Estimated by a model fitted to DFT

compound & symmetry & case & theory & remark & result \\
\hline
wurtzite BeO & P63mc & Cu on Be's site next to Cu on Be's site & ML-estimated HSE & shallow levels aren't counted & transition level below conduction band (+1/0) 8.52 eV \\
theta-Al2O3 & C2/m, monoclinic & interstitial Ni atom next to a Cd atom occupying an Al lattice site & ML-predicted HSE & - & binding energy (positive if they attract) (between neutral defects) 3.65 eV \\
zircon-type HfSiO4 & - & As_i migration, singly positive & surrogate r²SCAN & - & migration barrier 0.69 eV \\
rhombohedral LaAlO3 & - & Mn_i migration, doubly positive & ML-HSE & - & migration barrier 1.42 eV \\
m-HfO2 & - & interstitial vanadium atom next to an Al atom occupying a Hf lattice site & estimated HSE & shallow levels aren't counted & transition level above valence band (0/-1) 4.4 eV \\
wurtzite AlN & P63mc, hexagonal & interstitial Co atom next to a Nb atom occupying an Al lattice site & estimated HSE & - & binding energy (positive if they attract) (between neutral defects) 1.12 eV \\
c-Si & - & interstitial Fe atom next to P on a lattice site & ML-predicted HSE & shallow levels aren't counted & transition level above valence band (+1/0) 1.12 eV \\
rutile TiO2 & - & interstitial Cu atom next to a Mo atom occupying a Ti lattice site & surrogate HSE & shallow levels aren't counted & transition level above valence band (+5/+4) 0.21 eV \\
zincblende ZnSe & - & S_i migration, net charge 0 & ML-predicted r²SCAN & - & migration barrier 0.66 eV \\
rutile GeO2 & - & W_i migration, singly positive & ML-estimated r²SCAN & - & migration barrier 1.71 eV \\
3C-SiC & - & P atom occupying a C lattice site next to a Cl atom occupying a C lattice site & ML-predicted HSE & - & binding energy (positive if they attract) (between neutral defects) -0.22 eV \\
zircon-type ZrSiO4 & - & interstitial Cu atom next to an Al atom occupying a Zr lattice site & estimated HSE & shallow levels aren't counted & transition level above valence band (0/-2) 5.9 eV \\
monoclinic ZrO2 & P21/c, monoclinic & interstitial N atom next to a Zn atom occupying a Zr lattice site & estimated HSE & shallow levels aren't counted & transition level below conduction band (0/-1) 2.54 eV \\
h-BN & P63/mmc & Y on B's site next to interstitial vanadium (V, which isn't a vacancy) & ML-predicted HSE & shallow levels aren't counted & transition level below conduction band (+2/+1) 3.4 eV \\
monoclinic Ga2O3 & - & Mn atom occupying a Ga lattice site next to a K atom occupying a Ga lattice site & estimated HSE & - & binding energy (positive if they attract) (K_Ga(-2) + Mn_Ga(+1) → K_Ga–Mn_Ga(-1)) 1.12 eV \\
HfZrO4 & Pc & Zn on Zr's site next to Zn on Zr's site, an ordered alloy & estimated HSE & - & binding energy (positive if they attract) (Zn_Zr(0) + Zn_Zr(0) → Zn_Zr–Zn_Zr(0)) 1.32 eV \\
Si2N2O & Cmc21 & Na on Si's site next to Y on Si's site & estimated HSE & shallow levels aren't counted & transition level above valence band (-1/-2) 2.03 eV \\
bixbyite Sc2O3 & - & Hf_i migration, net charge 0 & ML-r²SCAN & - & migration barrier 1.9 eV \\
bixbyite In2O3 & - & interstitial Ni atom next to a P atom occupying an O lattice site & ML-predicted HSE & - & binding energy (positive if they attract) (P_O(+1) + Ni_i(+2) → P_O–Ni_i(+3)) -0.09 eV \\
GaAs & F-43m & vanadium migration by the interstitial mechanism, zinc-blende, charge +3 & ML-estimated r²SCAN & - & migration barrier 1.28 eV \\
alpha-quartz SiO2 & P3221, trigonal & interstitial H atom next to an O-site vacancy & surrogate HSE & shallow levels aren't counted & transition level above valence band (+3/+1) 1.3 eV \\
indium gallium zinc oxide (InGaZnO4) & P2/m, monoclinic & W atom occupying an In lattice site next to a P atom occupying an O lattice site, ordered alloy structure & ML-estimated HSE & shallow levels aren't counted & transition level above valence band (+2/+1) 2.41 eV \\
rocksalt TiC & - & Fe–vacancy pair moving on the C sublattice & ML-r²SCAN & - & migration barrier 4.78 eV \\
diamond-cubic Ge & Fd-3m, cubic & interstitial Cr atom next to an interstitial Cl atom & ML-HSE & - & binding energy (positive if they attract) (Cl_i(0) + Cr_i(0) → Cl_i–Cr_i(0)) 0.93 eV \\
C & Fd-3m, cubic & interstitial K atom next to Si on a lattice site & ML-predicted HSE & - & binding energy (positive if they attract) (Si_C(0) + K_i(+1) + 2 e⁻ → Si_C–K_i(-1)) -0.11 eV \\
hexagonal La2O3 & P-3m1 & Ti on La's site next to Ti on La's site & ML-estimated HSE & - & binding energy (positive if they attract) (between neutral defects) 0.27 eV \\
ZnTe & F-43m & vanadium migration by the interstitial mechanism, zinc-blende, charge +2 & ML-estimated r²SCAN & - & migration barrier 0.88 eV \\
CdTe & F-43m & Sb migration by the interstitial mechanism, zinc-blende, charge +1 & ML-estimated r²SCAN & - & migration barrier 0.58 eV \\
wurtzite ZnO & P63mc, hexagonal & O-site vacancy next to a Sc atom occupying a Zn lattice site & ML-predicted HSE & shallow levels aren't counted & transition level above valence band (+3/+1) 1.19 eV \\
wurtzite GaN & P63mc, hexagonal & interstitial Cr atom next to an As atom occupying a N lattice site & ML-estimated HSE & shallow levels aren't counted & transition level above valence band (+1/0) 2.73 eV \\
zinc-blende InP & F-43m & P on In's site next to interstitial Na & estimated HSE & shallow levels aren't counted & transition level above valence band (+3/+2) 0.49 eV \\
SnO2 & P42/mnm & K migration by the interstitial mechanism, rutile, charge +1 & estimated r²SCAN & - & migration barrier 0.37 eV \\